Estimated by a model fitted to DFT

## α-quartz SiO2 (P3221), Cd on Si's site next to a vacancy of Si
ML-HSE06 results
binding energy when E_F lies at the conduction band's bottom: -2.51 eV

## ZrO2 (P42/nmc), Ge migration by the interstitial mechanism, tetragonal, charge +4
ML-predicted r2SCAN results
migration barrier: 2.42 eV

## zinc-blende InP, complex of carbon substituting for indium and a W_In substitution
ML-estimated HSE06 results
binding energy (attraction positive) for C_In(+1) + W_In(+3) → C_In–W_In(+4): -0.36 eV

## InGaZnO4 (P2/m), complex of Mg on the Ga site and a Nb atom occupying an In site, an ordered alloy
ML-predicted HSE06 results
charge-conserving binding energy for Mg_Ga(-1) + Nb_In(+2) → Mg_Ga–Nb_In(+1): 0.7 eV